These calculated values have been blurred a little, so none is exact

approximate DFT-HSE06 gives the Mg-Y pair (MgHf–YHf) in polar orthorhombic HfO₂ in Pca2₁ (remark: the host may rearrange around Mg_Hf(0)) a binding energy (positive if they attract) (between neutral defects) of 1.43 eV. approximate DFT-HSE06 predicts that the Mg-Y pair (MgAl–YAl) in sapphire (Al₂O₃) has a binding energy (positive if they attract) (Mg_Al(-1) + Y_Al(0) → Mg_Al–Y_Al(-1)) of -0.36 eV. approximate DFT-HSE06 gives the N-vacancy pair (NO–VO) in zircon-type ZrSiO₄ (remark: N_O–v_O(+1) has rearranged away from the named sites) a binding energy (positive if they attract) (Fermi level at mid-gap) of 1.59 eV. approximate DFT-HSE06 predicts that the Zn-O pair (Zn_Si–Oᵢ) in Si has a binding energy (positive if they attract) (Zn_Si(0) + O_i(0) → Zn_Si–O_i(0)) of 1.09 eV. approximate DFT-HSE06 gives the In-Sn pair (InGe–SnGe) in Ge a binding energy (positive if they attract) (between neutral defects) of -0.05 eV. approximate DFT-HSE06 gives the Mg-vacancy pair (MgAl–VN) in AlN a binding energy (positive if they attract) (Fermi level at mid-gap) of 1.4 eV. approximate DFT-HSE06 gives the Ca-Ge pair (CaGa–GeGa) in GaN a binding energy (positive if they attract) (Fermi level at the conduction band's bottom) of 0.8 eV. approximate DFT-HSE06 predicts that the Si-Sn pair (SiZn–SnZn) in ZnO (remark: Si_Zn–Sn_Zn(+4) may not be converged) has a binding energy (positive if they attract) (Fermi level at mid-gap) of -1.7 eV. approximate DFT-HSE06 gives the N-N pair (NO–NO) in InGaZnO₄ in P2/m (an ordered alloy) a binding energy (positive if they attract) (Fermi level at the conduction band's bottom) of 0.35 eV. approximate DFT-HSE06 gives the Ca-Si pair (CaY–SiY) in cubic Y₂O₃ a binding energy (positive if they attract) (between neutral defects) of 5.04 eV. approximate DFT-HSE06 gives the N-Zn pair (NAs–ZnGa) in GaAs a binding energy (positive if they attract) (Fermi level at mid-gap) of 0.43 eV. approximate DFT-HSE06 predicts that the Mg-Ta pair (MgZr–TaZr) in monoclinic ZrO₂ has a binding energy (positive if they attract) (Mg_Zr(-2) + Ta_Zr(0) → Mg_Zr–Ta_Zr(-2)) of 0.36 eV. approximate DFT-HSE06 predicts that the C-vacancy pair (CN–VO) in sinoite (Si₂N₂O) has a binding energy (positive if they attract) (between neutral defects) of 0.73 eV. approximate DFT-HSE06 predicts that the Cd-Mg pair (CdGa–MgGa) in GaP has a binding energy (positive if they attract) (between neutral defects) of 0.2 eV. approximate DFT-HSE06 gives the C-Ti pair (CSi–TiSi) in β-Si₃N₄ a binding energy (positive if they attract) (C_Si(0) + Ti_Si(-1) → C_Si–Ti_Si(-1)) of 0.11 eV. approximate DFT-HSE06 gives Be on B's site next to Be on B's site in cubic BAs in F-43m a binding energy (positive if they attract) (Be_B(-1) + Be_B(-1) + 2 h⁺ → Be_B–Be_B(0)) of 0.08 eV.